Approximate values from a learned model for materials that may not exist (not first-principles results)

Si(110)–HfN interface by ML-r2SCAN with HSE06 band edges (remark: this method failed a lab check) -> n-type Schottky barrier height 0.5 eV
F-43m GaSb(110) on Pnna GeAsSe(001), fit 2 by ML-r2SCAN+rVV10 with HSE06 band edges -> valence band step from the substrate to the film 1.4 eV
iron(III) arsenate (space group #2), (01-1) surface by ML-r2SCAN+U+rVV10 -> γ_surf 0.6 J/m2
Y3Rh2PtSn3 (space group #189) by ML-r2SCAN -> formation energy from the elements -1.0 eV atom⁻¹
Ba3Ni5Br2O11 (space group #62), (021) surface by ML-r2SCAN -> γ_surf 0.8 J/m2
Na2Hg(CO3)2 (space group R-3) by ML-r2SCAN -> predicted VBM–CBM gap 2.1 eV
amorphous Sr-Si-Ta-O-N (cation ratio Sr:Si:Ta = 52:39:9, N/(N+O) = 0.18) by an ML model of a learned potential -> mass density 4.2 g/cc
NaAgP2O4F4 (space group #62) by ML-r2SCAN -> effective mass of holes 11 m0
tetragonal Zn3P2(001)/InSe(0001) [P63/mmc] heterostructure by ML-r2SCAN+rVV10 with HSE06 band edges -> valence band step from the substrate to the film 1.4 eV
C20H14MnO10 (space group #2) by ML-r2SCAN+rVV10 -> CBM effective mass 6 m0
amorphous P-La-Si-O-N (cation ratio P:La:Si = 60:21:19, N/(N+O) = 0.34) by ML-r2SCAN (remark: a learned potential made the glass) -> static k value 9
Ta4Nb3Te (space group #123) by ML-r2SCAN -> predicted VBM–CBM gap 0.0 eV